A fitted model's guesses (not first-principles results)

According to ML-r²SCAN, Sn4IrNi in No. 123 has a phonon-limited resistivity at 300 K of 13 μΩ cm.
At the ML-r²SCAN level, Ni2Zr3Hf2 in No. 12 shows a formation energy of -0.2 eV per atom.
According to ML-LAK, Cs4TeSe in No. 3 has a predicted band gap of 2.4 eV.
According to ML-r²SCAN+U, with HSE06's ε∞, W2CaO5 in No. 63 has a static dielectric constant of 14.
At the ML model of the study of a defect (r²SCAN, against HSE06's band edges) level, the point defect Cu_i in Y2Ba2O5 in No. 12 (remark: further charges may be stable) shows a defect's formation energy in mid-gap, under the growth that favours it of 1.7 eV.
According to ML-r²SCAN, W3Ir in contact with a-HfSiO4 (remark: a learned potential made the glass; this method failed a lab check) has an effective work function of 4.4 eV.
At the ML-r²SCAN+U+rVV10 level, AgSr(OH)3 in P-1 shows a predicted band gap of 2.4 eV.
According to ML-r²SCAN, the (110) face of B2 ZnNd has a work function of 3.2 eV.
According to ML-r²SCAN, Y3Os in contact with a-Al2O3, interfacial oxygen 4.5 nm⁻² (remark: a learned potential made the glass; this method failed a lab check) has an effective work function of 3.2 eV.
According to ML-HSE, Mg on Al's site in Ga7AlSb8 in F-43m (remark: further charges may be stable) has a transition level above valence band (0/-1) of 0.0 eV.
According to ML-r²SCAN with HSE06 band edges, the point defect Sb_Sn in SnMg2GeP4 in No. 82 (in the growth that favours it most) (remark: further charges may be stable) has a formation energy with Fermi level in mid gap of 1.1 eV.
According to ML-r²SCAN+rVV10, Tl(0001) bonded to C-terminated Ti3AlC(001) (remark: this method failed a lab check) has a work of separation of 1.4 J/m².